Machine-learning estimates, not calculations

ML-predicted HSE06 predicts that an extra K atom between lattice sites and the Be_C substitutional defect on neighbouring sites in C in Fd-3m (remark: shallow levels aren't counted) has an energy of the +1/0 transition below the conduction band bottom of 4.43 eV.